Properties predicted by machine learning for possibly hypothetical materials (not calculations).

When CoVIrO₆ [#163] is calculated with ML-HSE06, the estimated bandgap energy is 0.24 eV.
We ran ML-HSE06 on PbCu2HgSeS3 [Cm] and found that its estimated bandgap energy is 0.09 eV.
We ran ML-HSE06 on Cd₂TeSe [#156] and found that its estimated bandgap energy is 1.08 eV.
We ran ML-HSE06 on CaMg(O2)2 [P21/c] and found that its estimated bandgap energy is 5.41 eV.
When K₂NbSbO₆ [#195] is calculated with ML-DD-RSH-CAM with spin-orbit coupling, the estimated bandgap energy is 6.64 eV.
We ran ML-HSEsol on BePm₃₁N₃₁S [#1] (remark: 4f levels left out) and found that its estimated bandgap energy is 0.90 eV.
When NaAgAl₃SbTe₄ [#1] is calculated with ML-HSE06, the estimated bandgap energy is 2.19 eV.
We ran ML-HSE06 on Ag₂FeSnSeS₃ [#7] and found that its estimated bandgap energy is 1.53 eV.